Estimates, from a fitted model

For each compound: ML-estimated band gap energy [eV]; ML-estimated volume per atom [Å³ per atom]
GeCoPb2SSe3: 0.91, 24.2
TlSmO2: 2.70, 17.87
DyAgSe2: 1.76, 24.8
EuLiZn0.1Cd0.9As2: 0.82, 22.9
Cs2ZnTe2: 3.12, 42.3
Cs2Li13PS10: 3.50, 19.44
ErBr0.1Cl2.9: 6.13, 29.9
Si3P4: 1.33, 19.05